Estimated by a model fitted to DFT

formula; method; remark; work of separation [J m-2]
monoclinic Ta₆S(101̄)/trigonal barium antimonate (101̄1) interface; ML-r2SCAN+rVV10; this method failed a lab check: work of separation; 3.66